Machine-learning estimates, not calculations

With surrogate r²SCAN+rVV10, we obtain for P4/mmm NbIr(101) on R-3m Sb2Te2Se(0001) (remark: this method failed a lab check: work of separation) a work of separation of 1.26 J/m². Calculations on Pnma SrSnO3(001) on Fm-3m Li2S(110) with surrogate r²SCAN+rVV10 yield a work of separation of 1.38 J/m².